Estimated by a model fitted to DFT

Task: estimate the estimated r2SCAN+rVV10 result for a film of P42/mnm ZnSb2O6(100) on Pm-3m BaZrO3(100).
Answer: ideal work of separation 1.02 J/m²

Task: estimate the estimated r2SCAN+rVV10 result for a film of Cmce Ga(100) on Fm-3m HfN(100).
Answer: ideal work of separation 1.83 J/m²

Task: estimate the estimated r2SCAN+rVV10 result for a film of I4/mcm CoSn2(101) on I41/amd YSi2(103).
Answer: ideal work of separation 1.34 J/m²

Task: estimate the estimated r2SCAN+rVV10 result for P3112 V6C5(0001) on R-3m PtCoO2(0001).
Answer: ideal work of separation 6.72 J/m²